A fitted model's guesses for known or invented materials (not first-principles results)

With ML-DFT (r2SCAN), we obtain for K₃TiO₃NH₂ (No. 2) (remark: without LO-TO splitting) a maximum zone-center phonon frequency (no LO-TO splitting) of 3391 cm⁻¹.
With ML-r2SCAN+U, we obtain for Fe₂O₅As (No. 58) an estimated band gap of 0.77 eV.
With an ML model of a dielectric-dependent hybrid + SOC, we obtain for β-Al0.5In0.25Ga1.25O3/β-AlGaO3 on β-Al1.25Ga0.75O3(010) (remark: this method failed a lab check) a valence band offset (first layer relative to the second layer) of 0.18 eV.
Calculations on a TiSi/AlGaSb₂(110) Schottky junction with ML-DFT (r2SCAN) yield an interface energy per unit area of 1.20 J/m^2.
With ML-HSE06 + SOC, we obtain for the MgSe/ZnCdSe (Zn content 50%) heterojunction, (001) orientation, at the in-plane lattice constant of Al₀.₅₆₂₅Ga₀.₄₃₇₅P (remark: this method failed a lab check) a valence band offset (first layer relative to the second layer) of -0.88 eV.
With ML-HSE06 + SOC, we obtain for the ZnSTe (Te content 43.75%)/InGaAs (In content 25%) heterojunction, (110) orientation, at the in-plane lattice constant of GaAs (remark: this method failed a lab check) a valence band offset (first layer relative to the second layer) of -0.67 eV.
With ML-r2SCAN+rVV10 with HSE06 band edges, we obtain for PdTe(10-10)/cubic La₂O₃(110) (remark: this method failed a lab check) an n-type Schottky barrier of 2.69 eV.
Calculations on YCuO₂(10-10) covered by trigonal SiO₂(10-10) with ML-r2SCAN+rVV10 with HSE06 band edges yield a valence band offset (film relative to the substrate) of -2.86 eV.